Surrogate-model predictions

A manganese interstitial beside tin in place of one hafnium atom in monoclinic HfO2 (space group P21/c) was studied in ML-predicted HSE06 (remark: shallow levels aren't counted), where its transition level above valence band (0/-1) equals 4.27 eV.

Within estimated HSE06, Br on the C site paired with a S atom occupying a C site in 3C-SiC (space group F-43m) is found to have a complex binding energy for total charge +3 of -0.79 eV.